Estimates, from a fitted model

For each compound: ML-estimated heat conductivity [W/(cm K)]; ML-estimated modulus of elasticity [GPa]; ML-estimated formation energy [eV per atom]
Ti2Si: 0.307 251 -0.72
Ta₀.₇₅Nb₀.₂₅N₀.₉₆₄: 0.59 541 -1.3
Nb5Co4As4: 0.063 256 -0.57
NaEu₂H₃O: 0.0281 64 -1.3
CrGeO: 0.085 140 -1.2
SrHg0.85Zn0.15Se2: 0.00425 49.9 -1.3
Pnma KSrAs: 0.0133 36.9 -1.0
Nb₂PtO₆: 0.055 187 -2.3
Ca1.004Mg0.982Fe0.011Sr0.0009Mn0.0021C2O6: 0.056 118 -2.4
PrCrBi: 0.0230 73 -0.56
Nb₃S₁₀Cl₃: 0.0220 36.4 -0.9
LiGd₄GaTe₈: 0.0078 49.4 -1.4
Na₆Hf₂O₇: 0.0340 108 -2.6
Zr₁.₁₂Ir₀.₉₆₀₄Rh₀.₀₁₉₆Sb₀.₉: 0.077 185 -1.0
La₂MnGa₂O₈: 0.0227 150 -2.8
YCoSb: 0.0245 136 -0.76